According to ML-r2SCAN, a MoSi2 contact on ZnTe(001) has an interfacial energy of 2.13 J/m².